Estimates, from a fitted model

# ML-estimated elastic constant c11 [GPa]; ML-estimated characteristic Debye temperature [K]; ML-estimated bulk modulus [GPa]
Y₀.₉Ce₀.₁Ge₁.₆₇ 134, 310, 80
Sm₀.₆Er₀.₄Cl₃O₁₂ 44.9, 270, 29.2
Au0.95Ru0.05 202, 160, 171
Mn₀.₃₁Fe₁.₆₉ 204, 440, 139
Fe0.9977Au0.0023 229, 460, 163
Si₂.₉₄Mn₃Ge₀.₀₆Al₂O₁₂ 311, 720, 179
Sm₀.₀₈Tb₀.₉₂ (P6₃/mmc, no. 194) 66, 160, 39.6
CuEu 53, 170, 30.7
Cd₀.₄Sc₀.₆ 110, 290, 67
BrLiO₃ 67, 320, 30.4
FeI₃K 24.3, 120, 15.0
CrF₉Mg₂Tl₂ 98, 310, 58
LaN₂ 205, 390, 123
Rh₀.₂₄₄Pt₀.₉₇₆Te₂ (P3̄m1, no. 164) 156, 200, 63
Cu2SiO4 266, 480, 96
Cs6Nd2AgCl13 34.8, 150, 18.4
CsNbS₃ 37.6, 180, 21.8
Ga0.85Sc0.15N 309, 590, 181
Co31Si20 333, 530, 204
AuNbV (Fm3̄m, no. 225) 270, 280, 198
Ge₀.₇Co₀.₃ 233, 400, 138
BaTe3IF19 24.1, 170, 14.4
Al₂Fe₃Mn₃O₁₂ (Ia3̄d, no. 230) 279, 610, 176
P₄Te₃ 41.4, 180, 19.6
Al₂₀Fe₂Y 159, 500, 96
BaBrCl 55, 200, 31.6
HHg 41.2, 110, 20.7
NaRbBr2 35.6, 170, 16.3
Ge₂Lu 141, 280, 85
Be12In (I4/mmm) 273, 860, 110
Ga₃Li (Pm3̄m, no. 221) 85, 310, 53
NiRh₃ (Pm3̄m, no. 221) 344, 460, 242